Surrogate-model predictions

- monoclinic HfO2 [P21/c], single C atom replacing Hf paired with P substituting for O at nearest-neighbour distance: estimated HSE06 (remark: shallow levels aren't counted) transition level above valence band (+3/-1) 2.79 eV
- SiC, Sc(Si) diffusing via V(Si) [-2], 3C: surrogate r2SCAN migration barrier 3.84 eV
- monoclinic ZrO2, F at a site normally held by O in the first coordination shell of an extra N atom between lattice sites: surrogate HSE06 binding energy (positive if they attract) (F_O(+1) + N_i(+1) → F_O–N_i(+2)) -0.05 eV